Estimates from a network trained on simulations (not first-principles results):

[ML-r²SCAN and r²SCAN+rVV10] ZnSe2O6F2 (#147): vibrational part of the static dielectric constant = 2.65
[ML-r²SCAN] Ca3YZn3PO10 (Pnma): vibrational part of the static dielectric constant = 11.7
[ML-r²SCAN and HSE06] YOCl (#129): vibrational part of the static dielectric constant = 10.3
[ML-r²SCAN and r²SCAN+rVV10] B3AlSb4 (I-42m): vibrational part of the static dielectric constant = 0.270
[ML-r²SCAN] NiCa2Si2S7 (#113): vibrational part of the static dielectric constant = 5.7
[ML-r²SCAN+U and HSE06] CoZnTeO6 (#1): vibrational part of the static dielectric constant = 8.6
[ML-r²SCAN] strontium silver antimonide SrAgSb (#62): vibrational part of the static dielectric constant = 7.1
[ML-r²SCAN+rVV10 and HSE06] barium aluminum selenide Ba5Al4Se11 (#31): vibrational part of the static dielectric constant = 6.4
[ML-r²SCAN and r²SCAN+rVV10] calcium scandium silver sulfide CaScAgS3 (#11): vibrational part of the static dielectric constant = 13.4
[ML-r²SCAN] RbCa(CO3)Cl (P-6m2): vibrational part of the static dielectric constant = 4.07
[ML-r²SCAN and r²SCAN+rVV10] scandium selenide ScSe2 (#5): vibrational part of the static dielectric constant = 9.0
[ML-r²SCAN] Zn2SiS2 (#31): vibrational part of the static dielectric constant = 3.22